- CoMnIrS4 (Imma): ML-r²SCAN+rVV10 shear modulus 44.6 GPa
- Co3MnHf2O9 (P31c): ML-r²SCAN+U formation energy -2.41 eV/atom
- Na8MnO6 (R-3): ML-r²SCAN shear modulus 34.6 GPa
- Sr3ZrMn9Mo2O21 (P21): ML-r²SCAN+U bulk modulus 124 GPa
- La2PtAuGa6 (P4mm): ML-r²SCAN bulk modulus 92 GPa
- (131)-oriented CoAlB surface (C2/m): ML-r²SCAN work function 4.77 eV
- AlP0.25Sb0.75/CdSe on GaSb(001): ML-HSE06 with spin–orbit coupling (remark: this method failed a lab check) electron barrier from the first layer into the second -0.91 eV
- Ni4Mo6O19 (I23): ML-r²SCAN bulk modulus 115 GPa
- Cs3Mn12MoO27 (P2): ML-r²SCAN+U (remark: without LO-TO splitting) highest zone-center phonon frequency 762 cm-1
- Ba3BIr3O14 (Cm): ML-HSE06 predicted band gap 0.80 eV
- fcc elemental rhodium, dilute Al solute: ML-r²SCAN heat of solution from its element -2.01 eV
- (10-10)-oriented Y2Al3 surface (P-3m1): ML-r²SCAN work function 3.14 eV